Machine-learning estimates for real and hypothetical materials (not first-principles results)

ML-r2SCAN+rVV10 with HSE06 band edges gives a Fm-3m TaC(100)/P3121 BeF2(10-11) stack (remark: this method failed a lab check) an n-SBH of 2.77 eV.